# Properties predicted by machine learning for possibly hypothetical materials (not calculations)

| Compound | Space group | Method | Electron effective mass m* [m0] |
|---|---|---|---|
| BaGe2O2N2 | Cmc21 | ML-r2SCAN | 0.38 |
| Ba2 Ga1 La1 Se5 | #36 | ML-r2SCAN+rVV10 | 0.29 |
| Au1 Cs4 Ni1 Si2 | #1 | ML-r2SCAN+rVV10 | 0.94 |
| F1 O4 Sn1 V1 | #65 | ML-r2SCAN | 2.49 |
| Al2Ti2O5(OH)4 | P1 | ML-r2SCAN+rVV10 | 7.9 |
| H4 P14 S12 | #2 | ML-r2SCAN+rVV10 | 1.77 |
| Rb4Np2Sc2As2S11 | P2/m | ML-r2SCAN+rVV10 | 1.53 |
| Cl4 Fe1 K1 Na1 | #4 | ML-r2SCAN+U+rVV10 | 31 |
| Mo1 O6 Sn3 | #7 | ML-HSE06 | 1.49 |
| K1 O3 Rb1 Ti1 | #11 | ML-r2SCAN | 2.9 |
| Cs3KMg2Ti2S8 | P-1 | ML-r2SCAN+rVV10 | 6.1 |
| As4 Ba20 O5 P6 | #11 | ML-r2SCAN+rVV10, without spin-orbit coupling, over all directions | 0.57 |
| Au2 Ba1 Ge1 S4 | #23 | ML-r2SCAN+rVV10 | 0.40 |
| C4H14F5CsP2 | Ibam | ML-r2SCAN+rVV10 | 1.20 |
| Ag1 F5 Mg1 | #74 | ML-r2SCAN | 3.4 |
| Fe3 O4 Tc1 | #13 | ML-r2SCAN | 3.0 |